# Estimates from a network trained on simulations for real and hypothetical materials

We ran ML-r2SCAN+rVV10 on the (101) aurous iodide surface (Cmcm, orthorhombic) and found that its surface energy γ is 0.19 J m-2.
When a-As23Te28Se49 is calculated with ML-r2SCAN with HSE06's shift (remark: a learned potential made the glass; this method failed a lab check), the predicted Tauc gap energy E_T is 1.02 eV.
We ran ML-r2SCAN+U on CaZn3Sn4O12 (Im-3, cubic) and found that its enthalpy of formation is -1.95 eV/atom.
When a dilute V impurity in platinum is calculated with ML-DFT (r2SCAN), the heat of solution ΔH_sol from the pure element is -2.62 eV.
When Rb3CsFe4O8 (P2_12_12_1, orthorhombic) is calculated with ML-r2SCAN+rVV10, the predicted VBM–CBM gap is 2.54 eV.
When K2Ra2MgO4 (R-3m, rhombohedral) is calculated with ML-DFT (r2SCAN), the bulk modulus is 46.3 GPa.
We ran ML-DFT (r2SCAN) on the (10-10) surface of ZrTiGeO6 (P321) and found that its surface energy γ is 1.28 J m-2.
We ran ML-r2SCAN on a learned potential's paths on Si vacancy diffusion in Nb2SiGeAs2O13 (Immm, orthorhombic) (ion charge: 3, path: the easiest) and found that its E_m is 2.94 eV.
When SrNi3(CO3)4 (R-3, rhombohedral) is calculated with ML-DFT (r2SCAN) (remark: without LO-TO splitting), the highest optical phonon frequency at Γ is 1502 cm⁻¹.
When amorphous SiO2/HfO2 with an oxide layer of 75% Al and 25% Na is calculated with ML-DFT (r2SCAN) (remark: a learned potential made the glass; this method failed a lab check; the HfO2 is largely crystalline), the threshold voltage shift is -0.460 V.
We ran ML-DFT (r2SCAN) on a dilute In impurity in elemental rhodium and found that its heat of solution ΔH_sol from the pure element is -0.41 eV.
We ran ML-r2SCAN+rVV10 on 1T-TaS2/1L-ZrNCl and found that its energy per unit area to separate the interface into unrelaxed slabs is 0.24 J m-2.
We ran ML-DFT (r2SCAN) on a dilute Zn impurity in iridium (Fm-3m, cubic) and found that its heat of solution ΔH_sol from the pure element is -0.20 eV.
We ran ML-DFT (r2SCAN) on La2Si2POsPdRu (Cmmm, orthorhombic) and found that its bulk modulus is 130 GPa.
When the (012) Zr2Sn surface (Pnma, orthorhombic) is calculated with ML-r2SCAN+rVV10, the workfunction is 3.94 eV.
When monolayer PdSe2 on TiTe2 is calculated with ML-r2SCAN+rVV10, the energy per unit area to separate the interface into unrelaxed slabs is 0.27 J m-2.
We ran ML-r2SCAN+rVV10 on a-(ZrO2)0.831(ZnO)0.103(Nb2O5)0.026(TeO2)0.041 (remark: a learned potential made the glass) and found that its density (d) is 5.51 g/cm3.
When a LaZn4 contact to InGaP2(110) is calculated with ML-DFT (r2SCAN), the interfacial energy is -0.21 J m-2.
When Cs2MgHfO2F4 (P4/mmm) is calculated with ML-DFT (r2SCAN), the predicted VBM–CBM gap is 4.29 eV.
When amorphous Ni48P14Ga29B9 is calculated with ML-DFT (r2SCAN) (remark: a learned potential made the glass), the E_form is -0.25 eV/atom.
When crystalline V3Ta on amorphous HfO2 is calculated with ML-DFT (r2SCAN) (remark: a learned potential made the glass), the work per unit area to separate the interface without relaxation is 3.71 J m-2.
We ran ML-RPBE on the (110) Li3Pt3Si2 surface (Cmcm, orthorhombic) and found that its E_ads(S) from RPBE is -1.47 eV.
When I4_1/a CaWO4(001) on a P6_3/mmc MoTe2(0001) substrate is calculated with ML-r2SCAN+rVV10 with HSE06 band edges, the hole barrier from CaWO4 into MoTe2 is -3.40 eV.
We ran ML-r2SCAN and r2SCAN+rVV10 on NaClO2·3H2O (P-1) and found that its electronic contribution to the dielectric constant is 2.23.
We ran an ML model of a dielectric-dependent hybrid + spin-orbit coupling on β-Al0.25In0.25Ga1.5O3/β-Al1.25In0.5Ga0.25O3 on β-Al0.25Ga1.75O3(010) (remark: this method failed a lab check) and found that its electron barrier from β-Al0.25In0.25Ga1.5O3 into β-Al1.25In0.5Ga0.25O3 is 0.39 eV.
We ran ML-r2SCAN+rVV10 on K3Rb3GdTl3I12 (P-4m2, tetragonal) (temp. 300 K) and found that its isotope-pure lattice thermal conductivity (LTC) is 0.267 W m⁻¹ K⁻¹.
When the (11-20) surface of In3As (P63/mmc) is calculated with ML-DFT (r2SCAN), the surface energy γ is 0.32 J m-2.
We ran ML-r2SCAN+U on CaSrFe4O8 (Imm2, orthorhombic) and found that its CBM effective mass is 19.0 m_0.
We ran ML-r2SCAN+rVV10 on a-(La2O3)0.577(SiO2)0.374(Lu2O3)0.049 (remark: a learned potential made the glass) and found that its density (d) is 5.78 g/cm3.
When Fm-3m TiC(100) on Fm-3m Au(111) is calculated with ML-r2SCAN+rVV10 (remark: this method failed a lab check), the W_sep is 1.83 J m-2.
When P4_2/mnm SnO2(110) on a Fd-3m Ge(100) substrate, lattice match 3 is calculated with ML-r2SCAN+rVV10 with HSE06 band edges, the hole barrier from SnO2 into Ge is -3.17 eV.
When the V(110)–Li2O(111) (antifluorite type) interface is calculated with ML-r2SCAN+rVV10 (remark: this method failed a lab check), the W_sep is 0.81 J m-2.